Estimates from a network trained on simulations for materials that may not exist (not calculations):

ML-DFT (r2SCAN) run on amorphous 48.3ZnO·39.3GeO2·12.4In2O3 (remark: a learned potential made the glass) finished: static dielectric constant = 12.0
ML-DFT (r2SCAN) run on amorphous Ge49Ti23Al20La8 oxide (remark: a learned potential made the glass) finished: static dielectric constant = 11.2
ML-DFT (r2SCAN) run on amorphous 45Al2O3·35.1HfO2·7.6Sc2O3·12.2BaO (remark: a learned potential made the glass) finished: static dielectric constant = 12.1
ML-DFT (r2SCAN) run on amorphous Ge21Sb6Te50S23 (remark: a learned potential made the glass) finished: static dielectric constant = 20.1
ML-DFT (r2SCAN) run on amorphous Hf75Ca25 oxynitride with 50% N (remark: a learned potential made the glass) finished: static dielectric constant = 21.0
ML-DFT (r2SCAN) run on amorphous 67.5TeO2·27.8Al2O3·4.6Ta2O5 (remark: a learned potential made the glass) finished: static dielectric constant = 13.2
ML-DFT (r2SCAN) run on amorphous 63.2B2O3·12.3Al2O3·24.6GeO2 (remark: a learned potential made the glass) finished: static dielectric constant = 4.15
ML-DFT (r2SCAN) run on amorphous As8Te49Se43 (remark: a learned potential made the glass) finished: static dielectric constant = 24.3